Approximate values from a learned model for possibly hypothetical materials (not simulated directly):

Task: estimate the ML-r2SCAN result for CrLa on a-Al2O3 (remark: a learned potential made the glass; this method failed a lab check).
Answer: effective work function 3.36 eV

Task: estimate the ML-r2SCAN result for crystalline Ta3ZrC4 on amorphous Al2O3 (remark: a learned potential made the glass; this method failed a lab check).
Answer: effective work function 3.80 eV

Task: estimate the ML-r2SCAN result for CdZr on a-Al2O3, interfacial oxygen 7 nm⁻² (remark: a learned potential made the glass; this method failed a lab check).
Answer: effective work function 4.14 eV

Q: What does ML-r2SCAN give for RuY on a-ZrO2, interfacial oxygen 7 nm⁻² (remark: a learned potential made the glass; this method failed a lab check)?
A: The effective work function is 3.58 eV.